Estimated by a model fitted to DFT

Crystal	Functional	Remark	W<sub>sep</sub> [J/m^2]
Ta(110) on ThO2(110) (fluorite structure)	surrogate r2SCAN+rVV10	this method failed a lab check: a work of adhesion's change between two substrates	1.6
Immm K2PtS2(011) on P63mc AlN(10-10)	surrogate r2SCAN+rVV10	-	0.68
Na(110) (Im-3m) with a Rh(110) (Fm-3m) overlayer	surrogate r2SCAN+rVV10	-	1.85
CaO(100) (Fm-3m) with a HfO<sub>2</sub>(100) (Pca2<sub>1</sub>) overlayer	surrogate r2SCAN+rVV10	-	1.46
AuZn(110) (Pm-3m) with a V<sub>3</sub>B<sub>4</sub>(001) (Immm) overlayer	surrogate r2SCAN+rVV10	-	3.24
ZnAl<sub>2</sub>Te<sub>4</sub>(100) (I-4) with a LaPd<sub>3</sub>(100) (Pm-3m) overlayer	surrogate r2SCAN+rVV10	this method failed a lab check: work of separation	1.75
Pd(110) (Fm-3m) with a PdCoO<sub>2</sub>(01-12) (R-3m) overlayer	surrogate r2SCAN+rVV10	-	2.24
F-43m CdTe(110) on I4mm Pb2ZrTiO6(100) [perovskite (110)]	surrogate r2SCAN+rVV10	-	0.68
Ta<sub>2</sub>C(0001) (P-3m1) with a NbPd<sub>3</sub>(001) (I4/mmm) overlayer	surrogate r2SCAN+rVV10	-	5.46
HfSe<sub>3</sub>(001) (P2<sub>1</sub>/m) with a LiC(101) (Immm) overlayer	surrogate r2SCAN+rVV10	-	0.37
BaMoO<sub>4</sub>(101) (I4<sub>1</sub>/a) with a ZrRu(110) (Pm-3m) overlayer	surrogate r2SCAN+rVV10	this method failed a lab check: work of separation	1.1
TlErS<sub>2</sub>(0001) (R-3m) with a La<sub>2</sub>O<sub>2</sub>Se(0001) (P-3m1) overlayer	surrogate r2SCAN+rVV10	-	0.28
KF(100) (Fm-3m) with a PtAs<sub>2</sub>(100) (Pa-3) overlayer	surrogate r2SCAN+rVV10	-	0.24
Cu<sub>2</sub>ZnGeSe<sub>4</sub>(101) (I-42m) with a CsBr(110) (Pm-3m) overlayer	surrogate r2SCAN+rVV10	-	0.34
NiAs(10-11) (P6<sub>3</sub>/mmc) with an YP(100) (Fm-3m) overlayer	surrogate r2SCAN+rVV10	-	1.6
Sb(0001) on ZrO<sub>2</sub>(100) (polar orthorhombic hafnia type)	surrogate r2SCAN+rVV10	this method failed a lab check: a work of adhesion's change between two substrates	0.36
Pm-3m Pd3Sn(111) on Pm-3n Mo3Ge(100)	surrogate r2SCAN+rVV10	-	3.53
Ag<sub>2</sub>SO<sub>4</sub>(011) (Fddd) with a LiAlSi(110) (F-43m) overlayer	surrogate r2SCAN+rVV10	-	1.92
Pm-3m SrMg(110) on I41/amd TiO2(112)	surrogate r2SCAN+rVV10	this method failed a lab check: work of separation	1.51
AlPO<sub>4</sub>(0001) (P3<sub>1</sub>21) with a V<sub>2</sub>AlC(0001) (P6<sub>3</sub>/mmc) overlayer	surrogate r2SCAN+rVV10	this method failed a lab check: work of separation	2.35
Cu<sub>2</sub>CdSiSe<sub>4</sub>(010) (Pmn2<sub>1</sub>) with a TiTc(110) (Pm-3m) overlayer	surrogate r2SCAN+rVV10	this method failed a lab check: work of separation	2.08
ZnSnP<sub>2</sub>(101) (I-42d) with a BaMoO<sub>3</sub>(110) (Pm-3m) overlayer	surrogate r2SCAN+rVV10	this method failed a lab check: work of separation	1.1
Ni(001) on BaWO4(001) (scheelite structure)	surrogate r2SCAN+rVV10	this method failed a lab check: a work of adhesion's change between two substrates	1
Cr<sub>2</sub>AlC(10-10) (P6<sub>3</sub>/mmc) with an YPd<sub>3</sub>(110) (Pm-3m) overlayer	surrogate r2SCAN+rVV10	-	2.59